Ti2VGe (P4/mmm) was studied in ML-r2SCAN meta-GGA, where its spin-wave bandwidth equals 305 meV.